Estimates from a network trained on simulations for real and hypothetical materials:

Compound	Space group	Case	Theory	Remark	Result
Al₀.₁₂₅Ga₀.₈₇₅As₀.₁₈₇₅Sb₀.₈₁₂₅/In₀.₀₆₂₅Ga₀.₉₃₇₅P₀.₀₆₂₅Sb₀.₉₃₇₅, strained to InAs₀.₉₃₇₅Sb₀.₀₆₂₅ (110)	-	-	ML-HSE06 with spin–orbit coupling	this method failed a lab check	valence band offset of Al₀.₁₂₅Ga₀.₈₇₅As₀.₁₈₇₅Sb₀.₈₁₂₅ with respect to In₀.₀₆₂₅Ga₀.₉₃₇₅P₀.₀₆₂₅Sb₀.₉₃₇₅ -0.08 eV
WMoTl₁₂Se₄S₉	C2, No. 5	vacancy on the tungsten sublattice	ML-r2SCAN+rVV10 with HSE06 band edges	further charges may be stable	(0/−) level relative to the valence band maximum 0.79 eV
ZnCu₂GeSe₄(001) surface	I4̄2m, No. 121	-	an ML model of the study of adsorption in HSE06+D4 (starting from r2SCAN's structures)	-	adsorption energy E_ads of CO calculated using HSE06 with the D4 dispersion correction -0.58 eV
ZnAs₂Se₄	R3̄m, No. 166	zinc-site silver	an ML model of the study of a defect (r2SCAN+rVV10, against HSE06's band edges)	further charges may be stable	defect formation energy for a midgap Fermi level, minimized over the allowed atomic chemical potentials -0.32 eV
Zn₀.₈₇₅Mg₀.₁₂₅Se₀.₉₃₇₅Te₀.₀₆₂₅/GaAs₁₋ₓPₓ (x = 0.125), strained to GaAs (110)	-	-	ML-HSE06 with spin–orbit coupling	this method failed a lab check	valence band offset of Zn₀.₈₇₅Mg₀.₁₂₅Se₀.₉₃₇₅Te₀.₀₆₂₅ with respect to GaAs₀.₈₇₅P₀.₁₂₅ -0.84 eV
NbRbS₃	Cmc2₁, No. 36	-	ML-r²SCAN	-	ε_elec from r2SCAN 6.47
Cu2MnSnSe4	I-4	Se vacancy, in the growth that favours it most	ML-r2SCAN with HSE06 band edges	further charges may be stable	defect formation energy with EF halfway between the VBM and CBM 1.34 eV
ordered Ba₀.₅Sr₀.₅Sn₂Se₄	I4₁/a, No. 88	-	ML-r²SCAN	-	modulus of rigidity 11.0 GPa
BaRbPSe₄	Pnma, No. 62	-	ML-r2SCAN and r2SCAN+rVV10	-	ε_inf 4.67
amorphous SiO₂/HfO₂ gate stack with 75% Ce–25% Tl oxide dipole layer	-	-	ML-r²SCAN	a learned potential made the glass; this method failed a lab check; the HfO2 is largely crystalline	threshold voltage shift -0.573 V
BiPtY₂Sb	P6̄m2, No. 187	-	ML-r²SCAN	-	enthalpy of formation -1.16 eV atom⁻¹
beta-ThCl₄	-	hydrogen in an interstitial position, Δμ at the growth limit of lowest defect ΔHf	ML-r2SCAN+rVV10 with HSE06 band edges	further charges may be stable	defect formation energy with EF halfway between the VBM and CBM 1.71 eV